Hf5W3O19 [C2] by ML-HSE06 → predicted band gap 3.91 eV
InPO4 [#141] by an ML model of an optimally tuned hybrid with spin-orbit coupling → predicted band gap 6.31 eV
Tl3CoMn2F9 [#164] by ML-HSE06 → predicted band gap 4.26 eV
ZnMnTe2 [#225] by ML-HSE06 → predicted band gap 0.28 eV